Surrogate-model predictions

| compound | symmetry | system | theory | remark | position of the -2/-3 level above the VBM [eV] |
|---|---|---|---|---|---|
| HfO2 | Pca21 | In atom occupying a Hf site paired with a V_Hf vacancy | ML-predicted HSE06 | shallow levels aren't counted | 2.02 |